Machine-learning estimates, not calculations

Crystal & Method & Remark & Ideal work of separation (W_sep) [J/m^2] \\
\hline
BaPdS₂(010) on BaCu₂O₂(100) & ML-estimated r²SCAN+rVV10 & - & 0.95 \\
Pm-3m YAg(110) on Pmmn CuTe(001) & ML-estimated r²SCAN+rVV10 & - & 1.47 \\
Mo(110) on ZnSiAs₂(101) & ML-estimated r²SCAN+rVV10 & this method failed a lab check: work of separation & 2.31 \\
MgGeAs₂(100) on PtP₂(100) & ML-estimated r²SCAN+rVV10 & - & 1.5 \\
TbHg(111) on YH₂(110) & ML-estimated r²SCAN+rVV10 & - & 1.94 \\
ScGe₂(010) on CoB(110) & ML-estimated r²SCAN+rVV10 & - & 3.46 \\
P6222 NbGe2(10-11) on Fd-3m LaNi2(100) & ML-estimated r²SCAN+rVV10 & - & 2.97 \\
P63/mmc V2GaC(0001) on P63/mcm Ti5Si3(10-10) & ML-estimated r²SCAN+rVV10 & - & 4.89 \\
CuAl(001) on WB(112) & ML-estimated r²SCAN+rVV10 & - & 2.96 \\
TiSb₂(110) on CuScO₂(101̄0) & ML-estimated r²SCAN+rVV10 & this method failed a lab check: work of separation & 1.25 \\
Ir(110) on Ti₂Se(010) & ML-estimated r²SCAN+rVV10 & - & 5.13 \\
MoP(0001) on ScPt₃(110) & ML-estimated r²SCAN+rVV10 & - & 4.94 \\
Cmcm TiSi2(021) on Fm-3m HoN(100) & ML-estimated r²SCAN+rVV10 & this method failed a lab check: work of separation & 1.76 \\
Ba₂PbO₄(110) on RbTmO₂(0001) & ML-estimated r²SCAN+rVV10 & - & 0.37 \\
V₈N(110) on NiMnSb(110) & ML-estimated r²SCAN+rVV10 & - & 3.44 \\
Cmcm BaPd(010) on P4/mmm MnPt(110) & ML-estimated r²SCAN+rVV10 & - & 1.72 \\